Estimates, from a fitted model

For each compound: ML-estimated formation enthalpy [eV/atom]; ML-estimated volume per atom [Å³]
La2ThIn = -0.33, 33.0
Zr6U = -0.03, 23.2
MgNp = -0.04, 25.1